# Surrogate-model predictions for known or invented materials (not first-principles results)

compound; symmetry; case; functional; remark; result
NaSe2; Pnnm; Se vacancy; ML-r2SCAN with HSE06 band edges; further charges may be stable; trap level Et − Ev (+/0) 0.21 eV
tetragonal Sr2Ca4La3Zn3Cu6Sb9; P-4m2; -; ML-DFT-LDA; -; G 38.3 GPa